Surrogate-model predictions

* SmRh(100) (Pm$\bar{3}$m) on MoN(10$\bar{1}$0) (P6$_{3}$mc): ML-predicted r2SCAN+rVV10 separation work 3.77 J m⁻²
* RhSi(110) (P2$_{1}$3) on Nb$_{2}$AlC(0001) (P6$_{3}$/mmc): ML-predicted r2SCAN+rVV10 separation work 4.37 J m⁻²